According to ML-r²SCAN, the a-SiO2/a-HfO2 interface with Th–In oxide interlayer (cation ratio 75:25) (remark: a learned potential made the glass; this method failed a lab check; the HfO2 is largely crystalline) has a shift in threshold voltage of -0.30 V.

At the ML-r2SCAN+rVV10 with HSE06 band edges level, a Pt3Te4(0001) [R-3m] contact to CrN(100) [Fm-3m] (remark: this method failed a lab check) shows a Schottky barrier height for electrons of 0.7 eV.

At the ML-HSE level, GaSbO3 [No. 62] shows a formation energy of -1.5 eV/atom.

According to ML-r2SCAN with HSE06's shift, non-crystalline InSiS (atomic ratio In:Si:S = 53:26:21) (remark: a learned potential made the glass; this method failed a lab check) has a predicted Tauc band gap of 0.6 eV.

According to ML-PBE0, WBO3 [No. 8] (remark: without LO-TO splitting) has a top zone-centre optical mode of 1296 cm⁻¹.

At the ML model of a dielectric-dependent hybrid+SOC level, the β-Al0.25In0.25Ga1.5O3/β-(AlxGa1−x)2O3 (x = 0.75) heterojunction, strained to β-Ga2O3 (010) (remark: this method failed a lab check) shows a conduction-band edge of β-Al1.5Ga0.5O3 above that of β-Al0.25In0.25Ga1.5O3 of 1.5 eV.

At the ML-r²SCAN level, Mg3Ti8ZnFe4 [P-3m1] shows a Drude plasma energy ħΩ_p of 2.2 eV.

According to ML-r2SCAN+rVV10, SnS monolayer contacted by TaC(100) has an ideal work of separation (unrelaxed) of 0.8 J/m^2.

According to ML-r²SCAN, the (110) Ga6Si4Bi3Sb2As5 surface [No. 122] has an ionization potential (IP) of 4.8 eV.

At the ML-r2SCAN+rVV10 level, BaSb2O6(11-20) [P-31m] on GaN(100) [F-43m], coincidence cell 2 (remark: this method failed a lab check) shows an interfacial work of separation of 3.0 J/m^2.

At the ML model of the study of adsorption in HSE06 (starting from r2SCAN's structures) level, the (100) CrRh4CuAl2 surface [No. 123] shows an energy of hydrogen adsorption with the Heyd–Scuseria–Ernzerhof (HSE06) functional of -0.8 eV.

At the ML-r2SCAN+U level, CuMgCoF6 [No. 15] (T/K = 300) shows an isotopically pure κ_ph of 4 W m-1 K-1.